A fitted model's guesses for possibly hypothetical materials (not calculations):

We ran ML-DFT-r2SCAN on a (0001) slab of BeCZr (space group #194) and found that its surface energy γ is 2.88 J m-2.